Rough figures, taken from calculations and perturbed at random

{"formula": "α-Al2O3", "sg": "R-3c", "case": "complex of a C atom occupying an Al site and substitutional Y on the Al sublattice", "xc": "approximate HSE06", "thermodynamic 0/-1 level above the valence band [eV]": 5.12}
{"formula": "β-Ga2O3", "case": "S at a site normally held by O with S occupying one O site as its nearest neighbour", "xc": "approximate HSE06", "E_B (neutral) [eV]": -0.21}
{"formula": "Hf0.5Zr0.5O2 in hafnia's polar orthorhombic form, with Hf and Zr in alternate (001) planes", "case": "O vacancy adjacent to Si occupying one Hf site", "xc": "approximate HSE06", "transition level above valence band (0/-1) [eV]": 4.94}
{"formula": "bulk 2H-MoS2", "case": "nearest-neighbor pair of a vacant molybdenum site and nitrogen on the sulfur site", "xc": "approximate HSE06", "remark": "the host may rearrange around N_S–v_Mo(-3); N_S–v_Mo(-3) may not be converged; N_S–v_Mo can rearrange into a lower defect", "binding energy (positive if they attract) (N_S(-1) + v_Mo(-2) → N_S–v_Mo(-3)) [eV]": -0.28}
{"formula": "rutile TiO2", "sg": "P42/mnm", "case": "extra H atom between lattice sites with a single Al atom replacing Ti as its nearest neighbour", "xc": "approximate HSE06", "remark": "sensitive to the host's soft mode", "binding energy at E_F = the host's own trapped electron's level [eV]": 0.08}
{"formula": "GaP", "sg": "F-43m", "case": "interstitial Cl diffusion, zinc-blende, charge -1", "xc": "approximate r2SCAN", "hopping barrier for long-range diffusion (in all three dimensions) [eV]": 0.4}
{"formula": "monoclinic HfO2", "case": "C on O's site next to a vacancy of O", "xc": "approximate HSE06", "remark": "C_O–v_O(+6) may not be converged", "location of ε(+6/+4) above the valence band edge [eV]": 2.09}
{"formula": "germanium", "case": "Zn interstitial [+2]", "xc": "approximate HSE06", "long-range migration barrier (in all three dimensions) [eV]": 0.33}
{"formula": "Sc2O3", "sg": "Ia-3", "case": "Pt(i) in the 0 charge state, bixbyite", "xc": "approximate r2SCAN", "migration barrier (in all three dimensions) [eV]": 0.93}
{"formula": "h-BN", "sg": "P63/mmc", "case": "empty B lattice site in the first coordination shell of Al occupying one B site", "xc": "approximate HSE06", "remark": "Al_B–v_B(-2) has rearranged away from the named sites", "thermodynamic -1/-2 level above the valence band [eV]": 2.72}
{"formula": "wurtzite GaN", "sg": "P63mc", "case": "interstitial N atom next to Sn occupying one Ga site", "xc": "approximate HSE06", "location of ε(+1/0) above the valence band edge [eV]": 2.11}
{"formula": "4H-SiC", "sg": "P63mc", "case": "first-neighbour pair formed by a single Ge atom replacing Si and S at a site normally held by C", "xc": "approximate HSE06", "transition level above valence band (+1/0) [eV]": 2.91}
{"formula": "zinc-blende AlAs", "case": "Ge in interstitial configuration carrying total charge 0", "xc": "approximate r2SCAN", "rate-limiting migration barrier (in all three dimensions) [eV]": 0.86}
{"formula": "monoclinic ZrO2", "sg": "P21/c", "case": "Ti replacing a Zr atom paired with an extra, interstitial O atom", "xc": "approximate HSE06", "binding energy of the +1 complex [eV]": 0.5}
{"formula": "A-La2O3", "case": "first-neighbour pair formed by a vacant O site and the O monovacancy", "xc": "approximate HSE06", "pair binding energy at total charge +3 [eV]": -0.37}
{"formula": "AlN", "sg": "P63mc", "case": "mobile interstitial La with charge +3, wurtzite", "xc": "approximate r2SCAN", "remark": "In r2SCAN a form with the displaced host atom further from the guest, or the host further rearranged, lies up to 1.0 eV below the lowest compact form", "hopping barrier for long-range diffusion (within the (0 0 1) plane) [eV]": 1.5}
{"formula": "diamond cubic Si", "case": "gallium at a silicon site next to indium at a silicon site", "xc": "approximate HSE06", "binding energy in the neutral charge state [eV]": 1.16}
{"formula": "rhombohedral LaAlO3", "sg": "R-3c", "case": "Ca on La's site next to Ca on La's site", "xc": "approximate HSE06", "energy lowering upon pairing, Ca_La(0) + Ca_La(+1) → Ca_La–Ca_La(+1) [eV]": 0.22}
{"formula": "SiGe, ordered as zinc blende (the real alloy is random)", "case": "interstitial F immediately neighbouring interstitial F", "xc": "approximate HSE06", "remark": "F_i–F_i(0) can rearrange into a lower defect; F_i(+1) can rearrange into a lower defect; F_i can rearrange into a lower defect", "binding energy of the 0 complex [eV]": 1.25}
{"formula": "SnO2", "case": "Cr_i(+3), rutile, unpaired electrons: 3", "xc": "approximate HSE06", "remark": "By the program's test, r2SCAN's top is a crossing of two electronic states, and not a smooth saddle", "migration barrier (along [0 0 1]) [eV]": 1.49}
{"formula": "zinc-blende BAs", "case": "C at an As site paired with the B vacancy", "xc": "approximate HSE06", "E_B (neutral) [eV]": 1.25}
{"formula": "α-quartz SiO2", "case": "single Al atom replacing Si as a nearest neighbour of interstitial K", "xc": "approximate HSE06", "binding energy for all-neutral constituents [eV]": 7.36}
{"formula": "zinc-blende GaSb", "case": "+1 state of Cr interstitial, unpaired electrons: 5", "xc": "approximate HSE06", "migration energy (in all three dimensions) [eV]": 0.47}
{"formula": "quartz-type GeO2", "case": "Al replacing a Ge atom paired with P on the Ge site", "xc": "approximate HSE06", "energy released by the reaction Al_Ge(0) + P_Ge(+1) → Al_Ge–P_Ge(+1) [eV]": 0.45}